Calculated results with some random noise added

Crystal, Symmetry, Case, Functional, Remark, Result
ferroelectric orthorhombic HfO2, -, defect pair of a Mg substitutional on Hf and a Ta substitutional on Hf, approximate HSE, the host may rearrange around Mg_Hf–Ta_Hf(+1), charge-state transition level (+/−) under the CBM 4.3 eV
theta-Al2O3, C2/m, defect pair of a Si substitutional on Al and an Al-site vacancy, approximate HSE, the host may rearrange around Si_Al–v_Al(-1), charge-state transition level (−/2−) under the CBM 5.09 eV
m-ZrO2, -, defect pair of a F substitutional on O and a Hf substitutional on Zr, approximate HSE, -, charge-state transition level (+/0) under the CBM -0.03 eV